ML estimates for known or invented materials (not calculations).

[ML-r2SCAN+rVV10] CoTl (space group P6/mmm, hexagonal): max. atomic moment = 1.88 Bohr magnetons
[ML-r²SCAN] YF₃ (space group C2/m, monoclinic): density ρ = 4.82 g/cm³
[ML-r2SCAN+SOC] Sr₂CeHfN₄ (space group P2/m, monoclinic): spin-splitting strength α in the conduction band = 0.0000 eV Å
[ML-r²SCAN] La₃Al₄Si₆ (space group P-3m1, trigonal): width of the photon-energy range with hyperbolic dispersion = 0.213 eV